# Learned estimates of DFT results for materials that may not exist

We ran ML-r2SCAN with HSE06 band edges on Nb3Rh/silicon (111) (remark: this method failed a lab check) and found that its φ_Bn is 0.4 eV. We ran ML-DFT (r2SCAN) on SrAl2Ge2(001) (I4/mmm) and found that its NH3 adsorption energy (r2SCAN) is -0.7 eV.